Estimates, from a fitted model

For each compound: ML-estimated band-gap energy [eV]; ML-estimated bulk modulus [gigapascals]; ML-estimated static dielectric constant; ML-estimated total thermal conductivity [W/(m K)]
CePSe4: 1.89, 35.7, 11, 1.40
Cu0.735Ga0.6674Ti0.0426Ge0.285S2: 2.10, 62, 10, 1.86
Cs0.3Rb0.7Br: 6.86, 14.1, 5.2, 1.11
Ba0.9Mg0.1AlBO3F2 [P-62c]: 7.61, 73, 8, 3.14
Nd4InSb0.99As0.01O9: 3.67, 118, 19, 1.18
Ga0.878In0.122As0.18Sb0.82: 0.61, 59, 16, 5.0
W0.98Nb0.02Se2 [#194]: 1.55, 50, 13, 27.6
ZrNaKSiO5: 5.63, 78, 10, 2.20
Zn6ZrS8: 2.61, 64, 13, 1.84
Li3SbS4 [#114]: 2.77, 29.2, 8, 2.92
Zn2SbBr: 1.92, 34.9, 11, 2.59
BS4Sb: 2.38, 18.4, 12, 2.66
NdCdO3: 3.49, 132, 21, 2.89
KSF: 2.72, 21.5, 6.6, 1.43
Al4Y4GeTe6S4: 1.39, 40.6, 15, 1.22
V2RbI3O13: 2.25, 31.9, 16, 1.10
Al6SbTe10: 1.48, 24.6, 13, 1.01
CuIn0.69Ga0.31Se2: 1.16, 59, 12, 3.24
NiH2S2: 1.75, 29.8, 9, 5.01
CdCl1.4Br0.6: 5.19, 22.8, 9, 1.32
NaCeSe3: 1.58, 35.2, 14, 1.10
B0.86Al0.14As: 1.78, 129, 10, 196
Nd0.9Y0.1PO4: 7.57, 131, 11, 3.25
SnP1.57As0.43Se3S3: 1.94, 18.5, 13, 1.13